Estimated by a model fitted to DFT

With ML-estimated r2SCAN+rVV10, we obtain for Y4C5(110) on a PdGe(111) substrate an interfacial work of separation of 2.15 J m-2.
With ML-estimated r2SCAN+rVV10, we obtain for Pm-3m PrHg(100) on I4/mmm MoSi2(110) an interfacial work of separation of 2.88 J m-2.